Task: estimate the ML-r²SCAN with HSE06 band edges result for PdCoO2/diamond(110) (remark: this method failed a lab check).
Answer: electron barrier 3.40 eV

Task: estimate the ML-r2SCAN meta-GGA result for Zr5MnSb3 in P-62m.
Answer: plasma frequency 2.31 eV